# Output of a DFT surrogate

Calculations on Mg7Cs24SnO32 [P1, #1] with ML-r2SCANh yield an estimated band gap of 3.20 eV.
With ML-r2SCAN+rVV10, we obtain for the Ta2Se–monolayer BiOBr interface a unrelaxed work of separation of 0.27 J/m².
With ML-r2SCAN+rVV10, we obtain for P63/mmc Ti(0001) on I4/mcm TlInTe2(110) (remark: this method failed a lab check) a work of separation of 1.90 J/m².
Calculations on Al4Sn3O12 [P-1] with ML-HSE06 yield an electronic permittivity of 3.42.